According to ML-r²SCAN, the Li2PbSiS4(112) surface (P1) has an IP of 5.91 eV. At the ML-r2SCAN+rVV10 level, non-crystalline Ga7Se53Te40 (remark: a learned potential made the glass) shows a ΔE_form of -0.01 eV/atom. According to an ML model of a dielectric-dependent hybrid + spin-orbit coupling, Sr0.5Pb0.5SnO3/PbSnO3 on LaScO3(001) (remark: this method failed a lab check) has a VBM of the first layer relative to the second layer of -0.08 eV. According to ML-r2SCAN+rVV10, Sc4TeS2 (Cmcm) has a shear modulus of 41.4 GPa. According to ML-PBEsol + spin-orbit coupling, ThPd2Ga2 (I4/mmm) has an intrinsic resistivity at 300 K of 31.5 uOhm cm. At the ML-r²SCAN level, c-BN(001) contacted by Nb3In shows an interfacial energy σ of 3.44 J m⁻². According to ML-r²SCAN, a neutral vacancy on the oxygen sublattice in TlSr2CaCu2O7 (P4/mmm) (O-rich) has a defect formation enthalpy ΔHf of 0.93 eV. According to ML-r2SCAN+rVV10, ZnTe(110) [F-43m] on CsH(100) [Fm-3m], coincidence cell 2 (remark: this method failed a lab check) has an interfacial work of separation of 0.16 J m⁻².